Surrogate-model predictions

{"formula": "P4/mbm YB4(001) on I4/mmm BaO2(110)", "xc": "ML-r²SCAN+rVV10", "remark": "this method failed a lab check: work of separation", "interface separation energy [J m-2]": 2.22}
{"formula": "Bi2Ir2O7(100) covered by Mo3Te4(10-11)", "xc": "ML-r²SCAN+rVV10", "interface separation energy [J m-2]": 1.11}
{"formula": "LaSeF(10-12) covered by Bi2GeO5(110)", "xc": "ML-r²SCAN+rVV10", "interface separation energy [J m-2]": 1.53}
{"formula": "Sb2Te2Se(0001) covered by AlB2-type YSi2(10-11)", "xc": "ML-r²SCAN+rVV10", "remark": "this method failed a lab check: work of separation", "interface separation energy [J m-2]": 0.42}
{"formula": "ZnSnAs2(110) covered by TmTl(110)", "xc": "ML-r²SCAN+rVV10", "remark": "this method failed a lab check: work of separation", "interface separation energy [J m-2]": 1.63}
{"formula": "FeSi-type RhSi(110) with a Be(0001) overlayer", "xc": "ML-r²SCAN+rVV10", "remark": "this method has passed no lab check, and failed one on pairs that react", "work of interfacial separation per unit area [J m-2]": 2.58}
{"formula": "BaMg2Bi2(10-11) covered by SrCaGe(100)", "xc": "ML-r²SCAN+rVV10", "interface separation energy [J m-2]": 0.8}
{"formula": "ThO2(111) covered by Au(100)", "xc": "ML-r²SCAN+rVV10", "remark": "this method failed a lab check: work of separation", "interface separation energy [J m-2]": 0.83}
{"formula": "MgMoN2(10-10) covered by NiAl(110)", "xc": "ML-r²SCAN+rVV10", "remark": "this method failed a lab check: work of separation", "interface separation energy [J m-2]": 1.75}
{"formula": "Si2N2O(110) covered by Ca3BiN(110)", "xc": "ML-r²SCAN+rVV10", "interface separation energy [J m-2]": 1.8}
{"formula": "MgTe(11-20) covered by Ga4GeO8(20-1)", "xc": "ML-r²SCAN+rVV10", "interface separation energy [J m-2]": 0.75}
{"formula": "Ta3AlC2(0001) covered by MgCu2(111)", "xc": "ML-r²SCAN+rVV10", "interface separation energy [J m-2]": 4.1}
{"formula": "Er2O2Se(01-11) covered by Re(10-10)", "xc": "ML-r²SCAN+rVV10", "remark": "this method failed a lab check: work of separation", "interface separation energy [J m-2]": 1.51}
{"formula": "P4/mmm CoPt(100) on P6/mmm TiB2(10-11)", "xc": "ML-r²SCAN+rVV10", "interface separation energy [J m-2]": 4.41}
{"formula": "Be(0001) covered by NiSb2(110)", "xc": "ML-r²SCAN+rVV10", "interface separation energy [J m-2]": 2.12}
{"formula": "CoPt(001) covered by HfB2(10-11)", "xc": "ML-r²SCAN+rVV10", "interface separation energy [J m-2]": 4.29}